# Values estimated by a neural network for known or invented materials (not simulated directly)

LaCa₃Mg intermetallic (Pmmm) / ML-r²SCAN / shear modulus 11.9 GPa
Nd₃P₂Te (P3̄m1) / ML-r²SCAN / shear modulus 47.4 GPa
Be₂₁Zn₇Ge₄P₁₈N₆ (P1) / ML-r²SCAN / shear modulus 83 GPa
Li₂AlSi₃Ni₇ (R3m) / ML-r²SCAN / shear modulus 71 GPa